S1 Se5 [C2] | ML-r²SCAN | Tr(κL)/3 of the isotopically pure material at 300 K (BTE, r2SCAN functional): 1.36 W/mK
CrVO4-type TlPO4, at 300 K | ML-r²SCAN | κL (isotopically pure): 2.95 W/mK
Al1 Ba1 La1 O6 Ti1 [R3], at 300 K | ML-r²SCAN | κL (isotopically pure): 4.8 W/mK
Al3 Be4 N7 Th1 [P41], temperature: 300 | ML-r²SCAN | Tr(κL)/3 of the isotopically pure material at 300 K (BTE, r2SCAN functional): 8.1 W/mK
Al2 B1 Ca3 Sb9 Sr6 [Pnma] | ML-r2SCAN+rVV10 | Tr(κL)/3 of the isotopically pure material at 300 K (BTE, r2SCAN functional): 1.22 W/mK
O5 Sb1 V1 [P212121], at 300 K | ML-r²SCAN | κL (isotopically pure): 4.0 W/mK
Rb2Rh(NO3)5·H2O [P-1], at 300 K | ML-r²SCAN | κL (isotopically pure): 0.73 W/mK
Ca3AlP3 [Cmce] | ML-r²SCAN | Tr(κL)/3 of the isotopically pure material at 300 K (BTE, r2SCAN functional): 2.85 W/mK
Be1 Cs3 Ga5 Te10 [Cmcm], at 300 K | ML-r2SCAN+rVV10 | κL (isotopically pure): 0.40 W/mK
Al1 Sb1 [P63mc], at 300 K | ML-r2SCAN+rVV10 | κL (isotopically pure): 49 W/mK
Ag1 Bi2 P2 S7 Sb3 Sr2 [P-4m2], temperature: 300 | ML-r2SCAN+rVV10 | Tr(κL)/3 of the isotopically pure material at 300 K (BTE, r2SCAN functional): 0.68 W/mK
S2 Se1 Sr3 [P-3m1], at 300 K | ML-r2SCAN+rVV10 | κL (isotopically pure): 8.3 W/mK
Al1 La3 Mn1 Se7 [P63], at 300 K | ML-r2SCAN+rVV10 | κL (isotopically pure): 1.25 W/mK
Na1 O2 Ta1 [P63/mmc], at 300 K | ML-r²SCAN | κL (isotopically pure): 42 W/mK
Al4 Ge1 Sb2 Te1 [I-42m] | ML-r2SCAN+rVV10 | Tr(κL)/3 of the isotopically pure material at 300 K (BTE, r2SCAN functional): 30.6 W/mK
Ca1 Li1 P1 [I4/mmm], at 300 K | ML-r²SCAN | κL (isotopically pure): 6.2 W/mK
Li6 Nb1 O6 Rb1 [R-3m], at 300 K | ML-r²SCAN | κL (isotopically pure): 6.9 W/mK
Mg3In2Se6 [R3] | ML-r2SCAN+rVV10 | Tr(κL)/3 of the isotopically pure material at 300 K (BTE, r2SCAN functional): 3.6 W/mK
Al8 Ge1 Mg4 P16 Sn3 [C2/c], temperature: 300 | ML-r2SCAN+rVV10 | Tr(κL)/3 of the isotopically pure material at 300 K (BTE, r2SCAN functional): 16.9 W/mK
Mg3 N4 W1 [I-43m], temperature: 300 | ML-r²SCAN | Tr(κL)/3 of the isotopically pure material at 300 K (BTE, r2SCAN functional): 16.8 W/mK
Ba6 O12 Tc1 Ti2 [C2/m], at 300 K | ML-r2SCAN+U | κL (isotopically pure): 4.1 W/mK
Bi3 Cu6 Na1 Ni3 S11 [P1] | ML-r²SCAN | Tr(κL)/3 of the isotopically pure material at 300 K (BTE, r2SCAN functional): 1.16 W/mK
F2 Fe1 [P42/mnm], at 300 K | ML-r2SCAN+U | κL (isotopically pure): 9.6 W/mK
Ba1 Br2 Ge1 Mn1 O3 [Aea2], at 300 K | ML-r2SCAN+U | κL (isotopically pure): 1.05 W/mK